# Approximate values from a learned model for materials that may not exist

When a Sr dopant on an Ag site in trigonal Ag1 Sc1 Se2 [P-3m1] is calculated with ML-r²SCAN with HSE06 band edges (remark: further charges may be stable), the E(0/+1) - E_VBM is 1.5 eV.
When Y8Au2Zn [C2/m] is calculated with ML-DFT-r2SCAN, the ΔHf is -0.4 eV atom⁻¹.